Crystal  Theory  Result
film of cubic lanthanum aluminate (110) on tetragonal tin dioxide (110)  ML-r2SCAN+rVV10 with HSE06 band edges  valence band offset ΔEv (positive if lower in SnO2) 0.38 eV
film of rhombohedral RbYS2(11-20) on trigonal Ag2BaS2(0001)  ML-r2SCAN+rVV10 with HSE06 band edges  valence band offset ΔEv (positive if lower in Ag2BaS2) -0.46 eV
film of monoclinic hafnium trisulfide (001) on cubic cadmium selenide (110)  ML-r2SCAN+rVV10 with HSE06 band edges  valence band offset ΔEv (positive if lower in CdSe) -0.57 eV
film of trigonal germanium dioxide (10-10) on cubic aluminum arsenide (110)  ML-r2SCAN+rVV10 with HSE06 band edges  valence band offset ΔEv (positive if lower in AlAs) -3.03 eV
film of cubic barium sulfide (100) on rhombohedral boron subarsenide (10-11)  ML-r2SCAN+rVV10 with HSE06 band edges  valence band offset ΔEv (positive if lower in B6As) -0.45 eV
film of rhombohedral copper aluminum oxide (11-20) on tetragonal rubidium azide (100)  ML-r2SCAN+rVV10 with HSE06 band edges  valence band offset ΔEv (positive if lower in RbN3) 1.85 eV
film of cubic TiPtGe(110) on rhombohedral germanium telluride (11-20), lattice match 2  ML-r2SCAN+rVV10 with HSE06 band edges  valence band offset ΔEv (positive if lower in GeTe) -0.31 eV
film of monoclinic strontium metasilicate (10-1) on cubic barium zirconate (110)  ML-r2SCAN+rVV10 with HSE06 band edges  valence band offset ΔEv (positive if lower in BaZrO3) -1.11 eV